Estimates for ideal, clean interfaces

{"compound": "Fm-3m ErSb(100) on Fm-3m DyH2(111)", "method": "ML-estimated r2SCAN+rVV10", "ideal work of separation [J m-2]": 1.3}
{"compound": "orthorhombic BiCuS2 (001)/orthorhombic Au2O3 (100) stack", "method": "ML-estimated r2SCAN+rVV10", "ideal work of separation [J m-2]": 1.5}